Predictions of a model fitted to DFT for known or invented materials:

tetragonal Li5SbSe (I41md, tetragonal) was studied in ML-DFT (r2SCAN), where its formation energy equals -0.97 eV/atom.

Ni84P13Al3 amorphous alloy was studied in ML-DFT (r2SCAN) (remark: a learned potential made the glass), where its formation energy equals -0.15 eV/atom.

Within ML-DFT (r2SCAN), orthorhombic Y8TmCu2AsS2 (Pmmm, orthorhombic) is found to have a formation energy of -0.95 eV/atom.

Within ML-r2SCAN+U, orthorhombic Rb2Co3(SO3)4 (Fmm2, orthorhombic) is found to have a shear modulus of 23.3 GPa.